Estimates for ideal, clean interfaces

We ran estimated r2SCAN+rVV10 on a film of Cr(110) on TiAl-terminated Ti3AlC(001) (remark: this method has passed no lab check, and failed one on pairs that react) and found that its W_sep is 3.33 J/m².
When a cubic MgAu(110)/cubic HfRu(100) stack is calculated with estimated r2SCAN+rVV10, the W_sep is 3.03 J/m².
We ran estimated r2SCAN+rVV10 on a cubic V3Sb(111)/antifluorite Ir2P(111) stack and found that its W_sep is 4.81 J/m².
When a cubic Laves phase YNi2(110)/cubic NdSe(100) stack is calculated with estimated r2SCAN+rVV10, the W_sep is 2.03 J/m².
We ran estimated r2SCAN+rVV10 on a HfO2(001) (Pbca)/monoclinic BiVO4(010) stack and found that its W_sep is 2.17 J/m².
When a tetragonal TaO2(100)/rhombohedral Al2O3(01-12) stack is calculated with estimated r2SCAN+rVV10 (remark: this method failed a lab check: work of separation), the W_sep is 1.1 J/m².
When a β′-NbRu(101)/orthorhombic Zn2SnO4(001) [spinel (100)] stack is calculated with estimated r2SCAN+rVV10 (remark: this method failed a lab check: work of separation), the W_sep is 3.01 J/m².
We ran estimated r2SCAN+rVV10 on P-3m1 PdTe2(0001) on P63/mmc Co(0001) and found that its W_sep is 2 J/m².
We ran estimated r2SCAN+rVV10 on a cubic CsHgF3(110)/tetragonal Rb2CaH4(001) stack and found that its W_sep is 0.33 J/m².
When a chalcopyrite CuAlTe2(110)/tetragonal MgF2(101) stack is calculated with estimated r2SCAN+rVV10, the W_sep is 0.35 J/m².
We ran estimated r2SCAN+rVV10 on a trigonal Ta2C(0001)/rhombohedral CsICl2(01-12) stack (remark: this method failed a lab check: work of separation) and found that its W_sep is 2.49 J/m².
When a hexagonal Cr2AlC(10-10)/hexagonal Hf(0001) stack is calculated with estimated r2SCAN+rVV10, the W_sep is 3.3 J/m².